Surrogate-model predictions

ML-predicted r2SCAN+rVV10 gives cubic TbMg(111) on tetragonal MgF2(101) (remark: this method failed a lab check: work of separation) an ideal work of separation (W_sep) of 1.11 J m⁻².

ML-predicted r2SCAN+rVV10 gives the Li(110)–RhSi(001) (FeSi structure) interface (remark: this method has passed no lab check, and failed one on pairs that react) a separation work of 2.27 J m⁻².

ML-predicted r2SCAN+rVV10 gives Cmcm TiSi2(010) on Pm-3m ZrRh3(100) an ideal work of separation (W_sep) of 5.36 J m⁻².

ML-predicted r2SCAN+rVV10 predicts that I41/a CaMoO4(112) on R-3m KSmS2(0001) has an ideal work of separation (W_sep) of 0.33 J m⁻².

ML-predicted r2SCAN+rVV10 gives cubic Ti3AlC(110) on rhombohedral SrZrN2(10-14) (remark: this method failed a lab check: work of separation) an ideal work of separation (W_sep) of 2.24 J m⁻².

ML-predicted r2SCAN+rVV10 gives CoAl(110) on CaO(110) (rock salt structure) (remark: this method failed a lab check: a work of adhesion's change between two substrates) a separation work of 1.52 J m⁻².

ML-predicted r2SCAN+rVV10 gives Fd-3m Ge(100) on P21/c SrBiO3(010) an ideal work of separation (W_sep) of 1.94 J m⁻².

ML-predicted r2SCAN+rVV10 predicts that rhombohedral PtTe(0001) on cubic Na(110) has an ideal work of separation (W_sep) of 1.12 J m⁻².

ML-predicted r2SCAN+rVV10 predicts that tetragonal WSi2(001) on cubic Ba2MgWO6(110) (remark: this method failed a lab check: work of separation) has an ideal work of separation (W_sep) of 1.55 J m⁻².

ML-predicted r2SCAN+rVV10 gives monoclinic Nb2Se(001) on cubic Pd(111) an ideal work of separation (W_sep) of 2.47 J m⁻².

ML-predicted r2SCAN+rVV10 gives Pnma TiSi(110) on Fm-3m K2S(110) (remark: this method failed a lab check: work of separation) an ideal work of separation (W_sep) of 1.23 J m⁻².

ML-predicted r2SCAN+rVV10 predicts that Sb(0001) on C-ended Ti3AlC(111) (antiperovskite structure) (remark: this method has passed no lab check, and failed one on pairs that react) has a separation work of 1.29 J m⁻².

ML-predicted r2SCAN+rVV10 gives tetragonal Mn2Au(110) on tetragonal CdAs2(100) (remark: this method failed a lab check: work of separation) an ideal work of separation (W_sep) of 1.43 J m⁻².

ML-predicted r2SCAN+rVV10 predicts that orthorhombic Cu2MgSiS4(010) on monoclinic TaON(111) has an ideal work of separation (W_sep) of 0.86 J m⁻².

ML-predicted r2SCAN+rVV10 predicts that Cmcm SrSn(010) on I4/mcm Fe2B(101) has an ideal work of separation (W_sep) of 1.47 J m⁻².

ML-predicted r2SCAN+rVV10 predicts that hexagonal Zr(0001) on hexagonal BeO(0001)A (remark: this method failed a lab check: work of separation) has an ideal work of separation (W_sep) of 2.14 J m⁻².

ML-predicted r2SCAN+rVV10 predicts that Pm-3m FeCo(110) on Pbam Bi2Al4O9(010) (remark: this method failed a lab check: work of separation) has an ideal work of separation (W_sep) of 0.56 J m⁻².

ML-predicted r2SCAN+rVV10 predicts that tetragonal In(101) on hexagonal SrIn2P2(0001) (remark: this method failed a lab check: work of separation) has an ideal work of separation (W_sep) of 1.43 J m⁻².

ML-predicted r2SCAN+rVV10 predicts that cubic Mg2GeO4(111) on orthorhombic CsCuO(110) has an ideal work of separation (W_sep) of 0.84 J m⁻².

ML-predicted r2SCAN+rVV10 predicts that cubic CoGa(110) on tetragonal Cu2CdSiTe4(001) (remark: this method failed a lab check: work of separation) has an ideal work of separation (W_sep) of 0.98 J m⁻².

ML-predicted r2SCAN+rVV10 predicts that monoclinic Pt5Se4(001) on cubic HfMo2(110) has an ideal work of separation (W_sep) of 3.35 J m⁻².

ML-predicted r2SCAN+rVV10 gives tetragonal Sn(100) on cubic SrTl(100) an ideal work of separation (W_sep) of 1.52 J m⁻².

ML-predicted r2SCAN+rVV10 gives cubic YbHg(110) on cubic Cs2TeCl6(110) (remark: this method failed a lab check: work of separation) an ideal work of separation (W_sep) of 1.44 J m⁻².

ML-predicted r2SCAN+rVV10 gives orthorhombic Sr2SnS4(100) on orthorhombic GeAsSe(001) an ideal work of separation (W_sep) of 0.28 J m⁻².